FeGe/3C-SiC(110) stack by ML-r²SCAN with HSE06 band edges (remark: this method failed a lab check) => electron barrier 0.48 eV
In (indium) (I4/mmm), Mo as a dilute alloying solute by ML-r²SCAN => heat of solution from its element 2.15 eV
K3Sc2Te6U (P63cm) by ML-HSE06 => estimated band gap 1.09 eV
Au5MgSr3 (Pmmn) by ML-r²SCAN => plasma frequency 3.81 eV
Pd(001)/TiSi(001) interface by ML-r²SCAN+rVV10 (remark: this method failed a lab check) => work of separation 4.51 J/m²
amorphous SiO2/HfO2 stack with an oxide layer whose cations are 75% radium and 25% zirconium by ML-r²SCAN (remark: a learned potential made the glass; this method failed a lab check; the HfO2 is largely crystalline) => threshold shift -0.923 V
Ac2Co4MnSc (I41/amd), (103) facet by ML-r²SCAN => surface energy 1.06 J/m²
orthorhombic CuSe2(010) contact to α-Li2O(111) by ML-r²SCAN+rVV10 with HSE06 band edges (remark: this method failed a lab check) => electron barrier 5.50 eV